# Values estimated by a neural network for materials that may not exist

- LaRh gate electrode on Al2O3: ML-DFT (r2SCAN) (remark: a learned potential made the glass) unrelaxed work of separation 2.3 J/m²
- TlCrF4 (thallium chromium fluoride) in P2_1/c, #14, (10-1) face, from the bulk band edges: ML-r2SCAN+U ionization energy 6.4 eV
- lanthanum dioxymonocyanamide (La2O2(CN2)) in P-3m1, #164, vacancy-mediated lanthanum self-diffusion, ion charge: 3, path: the easiest: ML-r2SCAN on a learned potential's paths migration barrier 2.4 eV
- GaAl7O12 in R-3, Mn on Ga's site: an ML model of the study of a defect (r2SCAN, against HSE06's band edges) (remark: further charges may be stable) defect's formation energy in mid-gap, under the growth that favours it 0.3 eV
- Li5Zr2Si3B5O20 in P1, #1: ML-DFT (r2SCAN) mean electron mass 8 m_e
- Mg3Nb gate electrode on ZrO2, with 2 interfacial O atoms per nm²: ML-DFT (r2SCAN) (remark: a learned potential made the glass; this method failed a lab check) effective work function 3.5 eV
- hexagonal GaN(11-20)/tetragonal Ba2ZrO4(001) heterostructure: ML-r2SCAN+rVV10 with HSE06 band edges valence offset (film less substrate) 1.9 eV
- Tb2MgGe2 (terbium magnesium germanide) in P4/mbm, #127, (110) face: ML-DFT-PBEsol work function 3.4 eV
- CaSnSeO6 in P312, #149, at a temperature of 300 K: ML-DFT (r2SCAN) isotopically pure lattice thermal conductivity 10 W/(m K)
- Y6HfNpCu4O16 in P1, #1: ML-DFT (r2SCAN) (remark: without LO-TO splitting) top optical phonon 693 cm-1
- Ca3P14 (calcium phosphide) in P2_1/c, #14, phosphorus self-interstitial: ML-hybrid DFT (HSE06) (remark: further charges may be stable) transition level above valence band (+1/0) 1.3 eV
- Pb0.5Ba0.5HfO3/Pb0.5Ba0.5ZrO3 heterojunction on NdScO3(001): an ML model of a dielectric-dependent hybrid with spin–orbit coupling (remark: this method failed a lab check) hole barrier from the first layer into the second -0.1 eV
- Sn2H11P in Cm, #8: ML-evGW0 predicted band gap 6.9 eV
- a-Ge0.62Hf0.22Zr0.16O2: ML-r2SCAN+rVV10 (remark: a learned potential made the glass) density 5.3 g/cm³
- 1L-SnSe/Cd(10-10) interface: ML-r2SCAN+rVV10 with HSE06 band edges (remark: this method failed a lab check) electron barrier 0.7 eV
- Fm-3m GeTe(110) on Fm-3m Co2FeGa(110): ML-r2SCAN+rVV10 (remark: this method failed a lab check) work of separation 2.1 J/m²